Machine-learning estimates, not calculations

surrogate r2SCAN+rVV10 predicts that Cu₂O(110) deposited on InGaAs₂(112) [zincblende (110)] has a work of separation of 1.3 J m⁻².
surrogate r2SCAN+rVV10 gives YZn(100) deposited on Ca₂Si(011) (remark: this method failed a lab check: work of separation) a work of separation of 1.6 J m⁻².
surrogate r2SCAN+rVV10 gives Pnma LaBO3(011) on R-3m Ba3As2O8(0001) a work of separation of 1.2 J m⁻².
surrogate r2SCAN+rVV10 gives Ru(0001) deposited on layered boron nitride-type BN(0001) (remark: this method failed its lab check) a work of separation of 0.6 J m⁻².